According to ML-HSE06 + SOC, AlAs0.875P0.125/AlAs0.125P0.875 on GaAs(001) (remark: this method failed a lab check) has a valence band offset ΔEv (positive if lower in AlAs0.125P0.875) of 0.24 eV.